Machine-learning estimates for known or invented materials

[ML-r²SCAN+rVV10] Gd2GeI2 bilayer (space group No. 166) (remark: this method failed a lab check): work of separation = 0.225 J m-2
[ML-r²SCAN+rVV10] MgC4H2O4(H2O)2 bilayer (remark: this method failed a lab check): work of separation = 0.573 J m-2
[ML-r²SCAN+rVV10] HfSeS4 bilayer (remark: this method failed a lab check): work of separation = 0.264 J m-2
[ML-r²SCAN+rVV10] bilayer HfZrS4 (remark: this method failed a lab check): work of separation = 0.274 J m-2
[ML-r²SCAN+rVV10] SiP2S6 bilayer (remark: this method failed a lab check): work of separation = 0.259 J m-2
[ML-r²SCAN+rVV10] Bi2SeTe2 bilayer (remark: this method failed a lab check): work of separation = 0.296 J m-2
[ML-r²SCAN+rVV10] bilayer TiTeSe (remark: this method failed a lab check): work of separation = 0.331 J m-2
[ML-r²SCAN+rVV10] InGeS3 bilayer (remark: this method failed a lab check): work of separation = 0.247 J m-2
[ML-r²SCAN+rVV10] ScMgTe2Se6 bilayer (remark: this method failed a lab check): work of separation = 0.315 J m-2
[ML-r²SCAN+rVV10] Mg2Al2S5 bilayer (remark: this method failed a lab check): work of separation = 0.246 J m-2
[ML-r²SCAN+rVV10] TiSe2Cl2 bilayer (remark: this method failed a lab check): work of separation = 0.232 J m-2
[ML-r²SCAN+rVV10] Nb2PtSe6 bilayer (remark: this method failed a lab check): work of separation = 0.354 J m-2